According to ML-r²SCAN, Hf2Zr2AlCo2Ge (Amm2) has a lowest plasmon excitation energy of 17.4 eV.
According to ML-r²SCAN, Ba5Y5Si8B12 (Pmma) has a lowest plasmon excitation energy of 13.2 eV.
At the ML-r²SCAN level, ScMgPtRh intermetallic (F-43m) shows a lowest plasmon excitation energy of 12.7 eV.
At the ML-r²SCAN level, zirconium gallium carbide (Zr10Ga6C) (P-31m) shows a lowest plasmon excitation energy of 16.5 eV.
At the ML-r2SCAN+rVV10 level, yttrium gallium lead telluride (Y4GaPbTe2) (P2/m) shows a lowest plasmon excitation energy of 14.5 eV.
At the ML-r²SCAN level, LaAgNi5 intermetallic (P4/mmm) shows a lowest plasmon excitation energy of 10.7 eV.
According to ML-r²SCAN, CaPd3 (P63/mmc) has a lowest plasmon excitation energy of 8.4 eV.
According to ML-r²SCAN, holmium rhodium silicide (HoRh6Si4) (P-6m2) has a lowest plasmon excitation energy of 20.4 eV.